Compound; Symmetry; System; Method; Remark; Result
tetragonal Mo2N(101) grown on cubic Fe(111); -; -; ML-r2SCAN+rVV10; this method failed a lab check; separation work 5.43 J/m^2
ordered Ba3Sb1.5As0.5; #14; -; ML-r2SCAN+rVV10; -; G 8.6 GPa
Ce2Ge2Te; #166; -; ML-r2SCAN+rVV10; -; G 29.4 GPa
La3BeSi4; #12; -; ML-DFT-r2SCAN; -; G 59 GPa
Sc2TaTi7O17; #111; neutral O-site vacancy, O-rich; ML-DFT-r2SCAN; -; defect formation enthalpy ΔH_f 6.01 eV
non-crystalline (In2O3)0.512(ZnO)0.425(Bi2O3)0.063; -; -; ML-r2SCAN+rVV10; a learned potential made the glass; E_form -1.70 eV per atom
Al0.3125Ga0.6875P0.6875Sb0.3125/In0.0625Ga0.9375As on AlAs0.75P0.25(001); -; -; ML-HSE06+SOC; this method failed a lab check; valence-band edge of Al0.3125Ga0.6875P0.6875Sb0.3125 above that of In0.0625Ga0.9375As 0.04 eV
face-centered cubic Rh(111) on NaCl-type CdSe(100); -; -; ML-r2SCAN+rVV10 with HSE06 band edges; this method failed a lab check; Schottky barrier Φ_n -0.63 eV